Machine-learning estimates (not calculations).

We ran ML-r2SCAN+rVV10, without spin-orbit coupling, over all directions on SnGeSiS6 [No. 43] and found that its mean electron mass is 1.28 electron masses.
When Sr2Zr5N8 [No. 12] is calculated with ML-r2SCAN meta-GGA, the mean electron mass is 0.56 electron masses.
When GaHfAsO6 [No. 82] is calculated with ML-r2SCAN meta-GGA, the mean electron mass is 0.46 electron masses.
When BaSrPo2 [No. 166] is calculated with ML-r2SCAN+rVV10, the mean electron mass is 0.35 electron masses.
When Ba2TeS4 [No. 33] is calculated with ML-r2SCAN+rVV10, the mean electron mass is 0.73 electron masses.
When Ba2H6PONSCl2 [P-1] is calculated with ML-r2SCAN+rVV10, the mean electron mass is 0.82 electron masses.
We ran ML-r2SCAN meta-GGA on LiSbSe2 [No. 62] and found that its mean electron mass is 0.43 electron masses.
When ZnBe3Se4 [No. 156] is calculated with ML-r2SCAN+rVV10, the mean electron mass is 0.44 electron masses.
We ran ML-r2SCAN meta-GGA on BaZnOSe [Pmm2] and found that its mean electron mass is 0.263 electron masses.
When Er2CuGe4O12 [P-1] is calculated with ML-r2SCAN meta-GGA, the mean electron mass is 12.0 electron masses.
When Ba2MnSnO6 [No. 225] is calculated with ML-r2SCAN+U, the mean electron mass is 0.34 electron masses.
We ran ML-r2SCAN meta-GGA on Zr2TeO6 [No. 14] and found that its mean electron mass is 1.61 electron masses.
We ran ML-r2SCAN+U on Co(VO)2(PO4)2 [No. 14] and found that its mean electron mass is 10.5 electron masses.
When BaLa3As3S [Pmmn] is calculated with ML-r2SCAN meta-GGA, the mean electron mass is 0.30 electron masses.
We ran ML-r2SCAN meta-GGA on Cd4Ta2O9 [No. 15] and found that its mean electron mass is 0.39 electron masses.
We ran ML-r2SCAN meta-GGA on AgHg2AsO4 [No. 55] and found that its mean electron mass is 0.38 electron masses.
When Na3Sr2AuF6 [No. 166] is calculated with ML-r2SCAN+U, the mean electron mass is 0.74 electron masses.
We ran ML-r2SCAN+rVV10 on Cs2PuBr4F2 [No. 12] and found that its mean electron mass is 30 electron masses.
We ran ML-r2SCAN meta-GGA on AcTaO4 [Pbca] and found that its mean electron mass is 1.15 electron masses.
When indium(III) phosphate (InPO4) [No. 82] is calculated with ML-r2SCAN meta-GGA, the mean electron mass is 0.57 electron masses.
We ran ML-r2SCAN meta-GGA on Tm4O4(BO3)Br [No. 14] and found that its mean electron mass is 2.23 electron masses.
When TeS2O8 [No. 2] is calculated with ML-r2SCAN+rVV10, the mean electron mass is 1.59 electron masses.
We ran ML-r2SCAN meta-GGA on BaAl2HfO6 [C2] and found that its mean electron mass is 0.52 electron masses.
When C7F7CuNO6 [No. 15] is calculated with ML-r2SCAN+rVV10, the mean electron mass is 21.9 electron masses.